Surrogate-model predictions

| crystal | symmetry | system | functional | remark | result |
|---|---|---|---|---|---|
| Cu2O | - | diffusing Mo interstitials in charge state +4, cuprite | ML-estimated HSE06 | - | migration barrier 1.14 eV |
| diamond | - | interstitial Si atoms [-2] | ML-predicted HSE06 | - | migration barrier 4.6 eV |
| zinc-blende ZnS | - | K-on-Zn substitution as a nearest neighbour of an interstitial N atom | ML-predicted HSE06 | - | association energy for K_Zn(-1) + N_i(-1) → K_Zn–N_i(-2) -0.32 eV |
| alpha-quartz SiO2 | - | Na_Si-Cu_i complex | estimated HSE06 | shallow levels aren't counted | +1/0 transition level relative to the CBM (downward) 5.68 eV |
| alpha-Al2O3 | R-3c | extra, interstitial C atom next to interstitial H | estimated HSE06 | shallow levels aren't counted | transition level above valence band (+2/+1) 2.73 eV |
| zinc-blende SiGe | F-43m | nearest-neighbor pair of an extra, interstitial Cu atom and Ta on the Ge site, an ordered alloy | estimated HSE06 | shallow levels aren't counted | ε(+2/0) measured down from the conduction band edge 0.53 eV |
| wurtzite AlN | P63mc | Sn on Al's site next to interstitial K | ML-predicted HSE06 | - | binding energy (positive if they attract) (between neutral defects) 2.3 eV |
| BeO | - | Au interstitial in the +1 charge state, wurtzite | surrogate r2SCAN | - | long-range migration barrier 0.65 eV |